Learned estimates of DFT results for possibly hypothetical materials (not simulated directly).

We ran ML-r2SCAN+rVV10 on Ni(001) on WSi2(110) (molybdenum disilicide structure) (remark: this method failed a lab check) and found that its work of separation W_sep is 4.8 J/m^2.
We ran ML-r2SCAN on a Mg₂Er contact to H-terminated diamond(110) and found that its interfacial energy γ is 0.0 J/m^2.